Surrogate-model predictions

estimated HSE06 run on 4H-SiC, defect pair of a Cd-for-C substitution and a vanadium-for-Si substitution (remark: shallow levels aren't counted) finished: transition level below conduction band (+2/+1) = 2.93 eV
surrogate HSE06 run on wurtzite GaN (space group P63mc), P on Ga's site next to S on N's site finished: binding energy (positive if they attract) (P_Ga(0) + S_N(+1) → P_Ga–S_N(+1)) = 0.91 eV